Machine-learning estimates, not calculations

| Formula | Method | Remark | Result |
|---|---|---|---|
| Ti5Te4(110) on GeSe(100) | ML-r2SCAN+rVV10 | this method failed a lab check: work of separation | work of separation (WoS) 0.53 J m-2 |
| Fm-3m Pd(111) on Pm-3m TmIn3(111) | ML-r2SCAN+rVV10 | - | work of separation (WoS) 3.46 J m-2 |
| Ti3Se4(10-10) on rhombohedral InSe(0001) | ML-r2SCAN+rVV10 | this method failed a lab check: work of separation | work of separation (WoS) 0.62 J m-2 |
| Immm CsS(010) on R-3m Ca2AsI(0001) | ML-r2SCAN+rVV10 | - | work of separation (WoS) 0.18 J m-2 |
| V3Ge(100) on TmIn3(110) | ML-r2SCAN+rVV10 | - | work of separation (WoS) 2.63 J m-2 |
| CaO2(001) on P(010) | ML-r2SCAN+rVV10 | - | work of separation (WoS) 1.26 J m-2 |
| ZrRh3(100) on LaTe(100) | ML-r2SCAN+rVV10 | - | work of separation (WoS) 2.83 J m-2 |
| Cd(0001) on SrPd2(100) | ML-r2SCAN+rVV10 | - | work of separation (WoS) 1.98 J m-2 |
| Hf5Te4(100) on LuIr2(100) | ML-r2SCAN+rVV10 | - | work of separation (WoS) 2.09 J m-2 |
| MgPd(111) on Al(111) | ML-r2SCAN+rVV10 | - | work of separation (WoS) 3.06 J m-2 |
| Na(100) on ThNi2(0001) | ML-r2SCAN+rVV10 | - | work of separation (WoS) 1.57 J m-2 |
| P63/mmc V2AlC(0001) on Fdd2 Au2O3(110) | ML-r2SCAN+rVV10 | this method failed a lab check: work of separation | work of separation (WoS) 6.63 J m-2 |
| Pm-3m ScAl3(111) on Fm-3m PbF2(110) | ML-r2SCAN+rVV10 | this method failed a lab check: work of separation | work of separation (WoS) 0.7 J m-2 |
| Fm-3m Al(110) on R-3m NaTmS2(10-14) | ML-r2SCAN+rVV10 | this method failed a lab check: work of separation | work of separation (WoS) 0.96 J m-2 |
| Pd2Si(0001) with a Ca(001) overlayer | ML-r2SCAN+rVV10 | this method has passed no lab check, and failed one on pairs that react | interfacial cleavage energy 2.45 J m-2 |
| HgIn(01-12) on CaO(100) | ML-r2SCAN+rVV10 | this method failed a lab check: work of separation | work of separation (WoS) 0.61 J m-2 |
| Nb3B4(001) on NdPt2(110) | ML-r2SCAN+rVV10 | - | work of separation (WoS) 3.81 J m-2 |
| Fe2B(001) on Er(0001) | ML-r2SCAN+rVV10 | - | work of separation (WoS) 4.06 J m-2 |
| Fe(110) on Cu3PSe4(010) | ML-r2SCAN+rVV10 | this method failed a lab check: work of separation | work of separation (WoS) 2.12 J m-2 |
| Cr3C2(001) on TaAs(103) | ML-r2SCAN+rVV10 | - | work of separation (WoS) 3.33 J m-2 |
| Mo5Si3(100) on Ir(110) | ML-r2SCAN+rVV10 | - | work of separation (WoS) 5.43 J m-2 |
| Mg(10-10) on Mo2C(010) | ML-r2SCAN+rVV10 | - | work of separation (WoS) 3.06 J m-2 |
| Cu(100) on Rb2PtS2(001) | ML-r2SCAN+rVV10 | this method failed a lab check: work of separation | work of separation (WoS) 0.53 J m-2 |
| ZrN(100) on Nb2B3(010) | ML-r2SCAN+rVV10 | - | work of separation (WoS) 5.26 J m-2 |
| CoSi(110) with a Ce(111) overlayer | ML-r2SCAN+rVV10 | this method has passed no lab check, and failed one on pairs that react | interfacial cleavage energy 3.2 J m-2 |
| P-6m2 NbN(10-10) on Pm-3m Pd3Sn(100) | ML-r2SCAN+rVV10 | - | work of separation (WoS) 2.45 J m-2 |
| Mg2Si(111) on Bi2O2Se(101) | ML-r2SCAN+rVV10 | - | work of separation (WoS) 1.19 J m-2 |
| Cu(100) on Nb3Pt(111) | ML-r2SCAN+rVV10 | - | work of separation (WoS) 3.53 J m-2 |
| MoC(10-10) on SnF4(001) | ML-r2SCAN+rVV10 | this method failed a lab check: work of separation | work of separation (WoS) 0.36 J m-2 |
| Ca3SnO(110) on SrBiO3(010) | ML-r2SCAN+rVV10 | - | work of separation (WoS) 2.17 J m-2 |
| TaNi2(001) on MgSe2(110) | ML-r2SCAN+rVV10 | this method failed a lab check: work of separation | work of separation (WoS) 2.7 J m-2 |
| Cmcm ZrSi2(010) on P6/mmm ScB2(0001) | ML-r2SCAN+rVV10 | - | work of separation (WoS) 4.55 J m-2 |